Calculated results with some random noise added

## ferroelectric orthorhombic HfO2, yttrium dopant on a hafnium site next to a titanium dopant on a hafnium site
approximate DFT-HSE06 results
remark: the host may rearrange around Ti_Hf–Y_Hf(+1)
binding energy (positive if they attract) (Ti_Hf(+1) + Y_Hf(0) → Ti_Hf–Y_Hf(+1)): 0.08 eV

## zinc blende GaAs, selenium dopant on an arsenic site next to a sulfur dopant on an arsenic site
approximate DFT-HSE06 results
remark: the host may rearrange around S_As–Se_As(0)
transition level above valence band (+2/0): 1.42 eV

## Rh in Fm-3m, Zn migration by the vacancy mechanism, fcc, on Rh's site, paired with a vacancy of Rh
approximate DFT-r2SCAN results
migration barrier (in all three dimensions): 1.47 eV

## wurtzite AlN in P63mc, Ga on Al's site next to a vacancy of N
approximate DFT-HSE06 results
binding energy (positive if they attract) (Ga_Al(0) + v_N(0) → Ga_Al–v_N(0)): 0.9 eV

## hexagonal La2O3, oxygen vacancy next to a nitrogen dopant on an oxygen site
approximate DFT-HSE06 results
remark: a level of N_O–v_O may be missing
transition level above valence band (+1/0): 3.85 eV

## 2H-WSe2 in P63/mmc, P on Se's site next to a vacancy of W
approximate DFT-HSE06 results
remark: P_Se–v_W can rearrange into a lower defect
transition level above valence band (-1/-2): 1.22 eV

## monoclinic ZrO2 in P21/c, Hf on Zr's site next to interstitial O
approximate DFT-HSE06 results
binding energy (positive if they attract) (Hf_Zr(0) + O_i(-2) → Hf_Zr–O_i(-2)): -0.13 eV

## β-Ga2O3 in C2/m, Ge on Ga's site next to a vacancy of Ga
approximate DFT-HSE06 results
transition level above valence band (0/-2): 1.06 eV

## Hf1 O4 Zr1 in Pc, strontium dopant on a hafnium site next to a gallium dopant on a hafnium site, ordered alloy phase
approximate DFT-HSE06 results
remark: the host may rearrange around Ga_Hf–Sr_Hf(-1)
transition level above valence band (-1/-3): 1.81 eV

## fluorite-type CaF2, interstitial platinum diffusion, neutral
approximate DFT-r2SCAN results
migration barrier (in all three dimensions): 1.07 eV

## antiferrodistortive SrTiO3, hydrogen at an interstitial site next to a sodium dopant on a strontium site
approximate DFT-HSE06 results
remark: sensitive to the host's soft mode; the perfect host can distort, which the reference lacks
binding energy (positive if they attract) (between neutral defects): 3.16 eV

## zinc blende ZnTe, nitrogen dopant on a tellurium site next to an aluminum dopant on a zinc site
approximate DFT-HSE06 results
binding energy (positive if they attract) (between neutral defects): 2.89 eV

## orthorhombic Si2N2O, interstitial zirconium diffusion, +2 charge state, unpaired electrons: 2
approximate DFT-r2SCAN results
migration barrier (along [0 0 1]): 0.86 eV

## zinc blende GaP in F-43m, phosphorus vacancy next to a cadmium dopant on a gallium site
approximate DFT-HSE06 results
remark: v_P can rearrange into a lower defect
binding energy (positive if they attract) (Fermi level at mid-gap): 1.41 eV

## 4H-SiC, phosphorus dopant on a silicon site next to a boron dopant on a carbon site
approximate DFT-HSE06 results
binding energy (positive if they attract) (Fermi level at mid-gap): 0.99 eV

## diamond cubic Si in Fd-3m, Ga on Si's site next to Zn on Si's site
approximate DFT-HSE06 results
binding energy (positive if they attract) (Ga_Si(-1) + Zn_Si(0) → Ga_Si–Zn_Si(-1)): 0.84 eV